Calculated results with some random noise added

Crystal  Space group  System  Functional  Remark  Result
monoclinic HfO2  P21/c  Lu on Hf's site next to Mg on Hf's site  approximate HSE06  the host may rearrange around Lu_Hf–Mg_Hf(0); the host may rearrange around Mg_Hf(+1)  complex binding energy, Lu_Hf(-1) + Mg_Hf(+1) → Lu_Hf–Mg_Hf(0) 0.63 eV
wurtzite GaN  -  Al on Ga's site next to S on N's site  approximate HSE06  -  binding energy with pair and constituents neutral 0.02 eV
4H-SiC  -  C on the Si site next to C at a Si site  approximate HSE06  -  binding energy when E_F lies at mid-gap 0.25 eV